Estimated by a model fitted to DFT

compound & space group & system & functional & result \\
\hline
Si (elemental silicon) & - & Pt$_\text{Si}$-N$_\text{i}$ associate & surrogate DFT-HSE06 & binding energy E$_{b}$ (positive means attraction) for Pt$_\text{Si}$[0] + N$_\text{i}$[1+] → (Pt$_\text{Si}$–N$_\text{i}$)[1+] 1.31 eV \\
β-gallium sesquioxide & #12 & F$_\text{O}$-Mo$_\text{Ga}$ associate & surrogate DFT-HSE06 & binding energy E$_{b}$ (positive means attraction) for F$_\text{O}$[1+] + Mo$_\text{Ga}$[2+] → (F$_\text{O}$–Mo$_\text{Ga}$)[3+] -0.94 eV \\